Task: estimate the ML-r2SCAN+D3 result for amorphous Ge27As29S44 (remark: a learned potential made the glass).
Answer: estimated electronic band gap ignoring tail states 1.71 eV

Q: What does ML-r2SCAN give for a-(Al2O3)0.415(SiO2)0.462(Sc2O3)0.123 (remark: a learned potential made the glass)?
A: The estimated bandgap with tail states is 4.30 eV.

Q: What does ML-HSE06 give for amorphous Ge11Sb9Te57Se23 (remark: a learned potential made the glass)?
A: The estimated electronic band gap ignoring tail states is 1.40 eV.

Q: What does ML-HSE06 give for a-Si0.63Al0.26Ta0.11O1.73N0.13 (remark: a learned potential made the glass)?
A: The estimated bandgap with tail states is 4.50 eV.

Q: What does ML-HSE06 give for a-Ge24Sb21S55 (remark: a learned potential made the glass)?
A: The estimated electronic band gap ignoring tail states is 2.22 eV.

Q: What does ML-HSE06 give for amorphous Ti65Sb35 oxide (remark: a learned potential made the glass)?
A: The estimated bandgap with tail states is 3.82 eV.

Q: What does ML-r2SCAN+D3 give for a-Ge19Si5As22S54 (remark: a learned potential made the glass)?
A: The estimated electronic band gap ignoring tail states is 2.03 eV.

Task: estimate the ML-r2SCAN+D3 result for a-Ge30Te60Se10 (at.%) (remark: a learned potential made the glass).
Answer: estimated electronic band gap ignoring tail states 0.97 eV

Q: What does ML-HSE06 give for glassy silicon lanthanum magnesium oxide (Si0.81La0.11Mg0.08O1.865) (remark: a learned potential made the glass)?
A: The estimated bandgap with tail states is 5.75 eV.

Q: What does ML-HSE06 give for amorphous Sb78Ta12Y10 oxynitride with 36% N (remark: a learned potential made the glass)?
A: The estimated bandgap with tail states is 2.70 eV.

Q: What does ML-HSE06 give for a-Ge23Si4Se35S38 (remark: a learned potential made the glass)?
A: The estimated electronic band gap ignoring tail states is 2.73 eV.

Q: What does ML-HSE06 give for amorphous Si88Sc12 oxynitride with 23% N (remark: a learned potential made the glass)?
A: The estimated bandgap with tail states is 4.52 eV.

Task: estimate the ML-HSE06 result for a-(Al2O3)0.657(Sc2O3)0.194(SiO2)0.148 (remark: a learned potential made the glass).
Answer: estimated bandgap with tail states 5.41 eV

Task: estimate the ML-r2SCAN+D3 result for a-As8Sb7Te41Se44 (remark: a learned potential made the glass).
Answer: estimated electronic band gap ignoring tail states 1.05 eV

Task: estimate the ML-HSE06 result for glassy silicon aluminum tantalum oxide (Si0.76Al0.18Ta0.06O1.94) (remark: a learned potential made the glass).
Answer: estimated bandgap with tail states 5.50 eV

Q: What does ML-r2SCAN+D3 give for a-Ga17Ge22As42S19 (remark: a learned potential made the glass)?
A: The estimated electronic band gap ignoring tail states is 1.51 eV.

Task: estimate the ML-HSE06 result for a-(SrO)0.47(SiO2)0.39(MgO)0.14 (remark: a learned potential made the glass).
Answer: estimated bandgap with tail states 5.17 eV

Q: What does ML-r2SCAN give for amorphous As37Al27La24Y12 oxide (remark: a learned potential made the glass)?
A: The estimated bandgap with tail states is 3.93 eV.

Task: estimate the ML-r2SCAN result for a-(La2O3)0.323(TeO2)0.462(Y2O3)0.215 (remark: a learned potential made the glass).
Answer: estimated bandgap with tail states 3.14 eV

Task: estimate the ML-HSE06 result for a-(Al2O3)0.573(La2O3)0.245(SiO2)0.182 (remark: a learned potential made the glass).
Answer: estimated bandgap with tail states 5.38 eV

Task: estimate the ML-r2SCAN+D3 result for a-Sc26As11Te50S13 (remark: a learned potential made the glass).
Answer: estimated electronic band gap ignoring tail states 1.42 eV

Task: estimate the ML-HSE06 result for a-Ga12Ge14As26Te26S22 (remark: a learned potential made the glass).
Answer: estimated electronic band gap ignoring tail states 1.69 eV

Q: What does ML-r2SCAN give for amorphous La oxynitride with 20% N (remark: a learned potential made the glass)?
A: The estimated bandgap with tail states is 2.41 eV.

Q: What does ML-HSE06 give for amorphous Si83La13Ta4 oxynitride with 6% N (remark: a learned potential made the glass)?
A: The estimated bandgap with tail states is 4.96 eV.

Q: What does ML-HSE06 give for amorphous Al52Sb31Y17 oxynitride with 25% N (remark: a learned potential made the glass)?
A: The estimated bandgap with tail states is 3.38 eV.

Q: What does ML-r2SCAN give for amorphous Si66Al19La11Sr4 oxide (remark: a learned potential made the glass)?
A: The estimated bandgap with tail states is 4.39 eV.

Task: estimate the ML-r2SCAN result for a-(GeO2)0.497(MgO)0.349(Al2O3)0.058(TiO2)0.095 (remark: a learned potential made the glass).
Answer: estimated bandgap with tail states 3.50 eV

Q: What does ML-r2SCAN+D3 give for a-Ga23Sb13Te52Se12 (remark: a learned potential made the glass)?
A: The estimated electronic band gap ignoring tail states is 1.20 eV.

Q: What does ML-r2SCAN+D3 give for a-Si32Sb13S55 (remark: a learned potential made the glass)?
A: The estimated electronic band gap ignoring tail states is 2.20 eV.

Task: estimate the ML-r2SCAN result for a-Si0.63Al0.3Ti0.07O1.536N0.209 (remark: a learned potential made the glass).
Answer: estimated bandgap with tail states 2.58 eV

Q: What does ML-r2SCAN give for amorphous Si54Sr25Ni21 oxide (remark: a learned potential made the glass)?
A: The estimated bandgap with tail states is 3.69 eV.

Task: estimate the ML-r2SCAN result for amorphous Sb74Sr26 oxynitride with 40% N (remark: a learned potential made the glass).
Answer: estimated bandgap with tail states 2.07 eV